Ca2TeS (space group R3m)
functional: ML-r²SCAN+rVV10
valence-band hole effective mass: 1.35 m_e

TlPbI2Br (space group Cmcm)
functional: ML-r²SCAN+rVV10
valence-band hole effective mass: 0.78 m_e

Ra4La2Ti3Nb2O18 (space group R-3m)
functional: ML-r2SCAN meta-GGA
valence-band hole effective mass: 3.01 m_e

magnesium zirconium trioxide (MgZrO3) (space group R-3)
functional: ML-r2SCAN meta-GGA
valence-band hole effective mass: 3.6 m_e

NaCa2Mg12Ni4AlO20 (space group Cm)
functional: ML-r²SCAN+U+rVV10
⟨m_h*⟩: 3.5 m_e

Sr2TiBi2Mo2O13 (space group P-1)
functional: ML-r²SCAN, averaged at 300 K, over all directions
⟨m_h*⟩: 4.0 m_e

Pd3V2Se8 (space group Pbam)
functional: ML-r2SCAN meta-GGA
valence-band hole effective mass: 1.59 m_e

P3Ir2IO12 (space group P2_1)
functional: ML-r2SCAN meta-GGA
valence-band hole effective mass: 5.6 m_e